CrMoP2O11 (No. 8)
functional: ML-r2SCAN+U
shear modulus: 28.5 GPa

Ti3O3As2 (Cmc21)
functional: ML-r²SCAN
shear modulus: 44.2 GPa

LiSc4GaO8 (No. 166)
functional: ML-r2SCAN+U
shear modulus: 67 GPa

IrGe2O6 (No. 62)
functional: ML-r²SCAN
shear modulus: 121 GPa

YZr2O5Cl (No. 14)
functional: ML-r2SCAN+rVV10
shear modulus: 51 GPa

MgHfZr2N4 (No. 123)
functional: ML-r²SCAN
shear modulus: 181 GPa

CuIn2Tm2F15 (No. 2)
functional: ML-r2SCAN+rVV10
shear modulus: 35.1 GPa

ScHf3C4 (No. 65)
functional: ML-r²SCAN
shear modulus: 163 GPa